These notes report only estimates from a machine-learned model of what the named methods would give, not calculations or measurements. Some random noise has been added.

When Pt(001) in contact with HfO2(-111) (baddeleyite structure) across an interface containing 3.1 F atoms per square nanometre (remark: this method failed a lab check: a work of adhesion's change between two substrates) is treated with ML-predicted r2SCAN+rVV10, the relaxed adhesion energy (work per area to split the interface, minimized over which surface keeps the impurity) is 1.6 J/m2.
Note on a layer of Pt3Sn(111) on a substrate of O-ended delafossite-type PdCoO2(0001) with O at 10.1 atoms per nm² sandwiched between them (remark: not checked against measurements): relaxed separation work (lower of the values for leaving the impurity on the film or on the substrate) with ML-predicted r2SCAN is about 0.92 J/m².
Our ML-predicted r2SCAN estimate of the relaxed work of separation (cost per unit area of detaching the film, with the impurity on the more favourable face) for the CoAl(110)/WSi-ended W5Si3(110) (W5Si3 structure) junction incorporating 7.5e14 Cr atoms per square centimetre (remark: not checked against measurements) is 3.3 J/m².
We report the ML-predicted r2SCAN work of separation after relaxation for the Sb(0001)/CoSi2(110) (fluorite structure) interface after the addition of 10.0 atoms of H per square nanometre (remark: not checked against measurements) as about 0.2 J/m2.
Modelling Rh(001) bonded to BaWO4(001) (scheelite structure) with a sheet density of 1.4e15 C atoms per cm² in between (remark: not checked against measurements) with ML-predicted r2SCAN, one finds that the relaxed film-substrate work of separation is 0.0 J/m².
Based on ML-predicted r2SCAN+rVV10, the separation energy per unit area (after relaxation, impurity kept on the side that minimizes the energy) for Rh(001) in contact with LaPO4(010) (monazite structure) across an interface containing C at a coverage of 1/4 ML (remark: this method failed a lab check: a work of adhesion's change between two substrates) is estimated at 0.72 J/m².
ML-predicted r2SCAN+rVV10 | Al3Sc(111) in contact with rock salt-type TaN(001) across an interface containing 0.55 ML of S (remark: this method has passed no lab check, and failed one on pairs that react) | relaxed adhesion energy (work per area to split the interface, minimized over which surface keeps the impurity) | about 1.7 J/m²
For a system consisting of Ru(0001) on Ti-ended PbTiO3(100) (tetragonal perovskite structure) with C impurities at 9.2e14 cm⁻² between them (remark: this method failed a lab check: a work of adhesion's change between two substrates), the ML-predicted r2SCAN+rVV10 interfacial work of separation is about 1.83 J/m².
In ML-predicted r2SCAN+rVV10, the work of separation (relaxed separated slabs minus the joined interface, per unit area, with the impurity on its preferred side) associated with CoAl(110) on Ta-ended tungsten carbide-type TaN(10-11) with O at a coverage of 3/4 ML between them (remark: this method has passed no lab check, and failed one on pairs that react) is 2.1 J/m2.
If ML-predicted r2SCAN+rVV10 is used for baddeleyite-type ZrO2(-111) coated with Tl(0001), with 9.0 C atoms per square nanometre at the boundary (remark: this method failed a lab check: a work of adhesion's change between two substrates), the resulting work of adhesion (energy per area to part the interface into relaxed surfaces, leaving the impurity where the energy is lower) is 0.8 J/m².
The relaxed work of separation (impurity left on the energetically preferred surface) for Sb(0001) deposited over 7.4 S atoms per square nanometre on Nb-ended aluminium diboride-type NbB2(0001) (remark: not checked against measurements), according to ML-predicted r2SCAN, is about 0.3 J/m2.
The relaxed film-substrate work of separation that ML-predicted r2SCAN assigns to the Mo(110)-on-Sr-ended SrHfO3(010) (orthorhombic perovskite structure) interface carrying 3.0 atoms of Zr per square nanometre (remark: not checked against measurements) is 1.3 J/m2.
In ML-predicted r2SCAN, the relaxed interfacial work of separation associated with an overlayer of Ag(111) on Pd2Si(11-21) (Fe2P structure) with B impurities at 5.6e14 cm⁻² at the buried interface (remark: not checked against measurements) is 1.4 J/m².
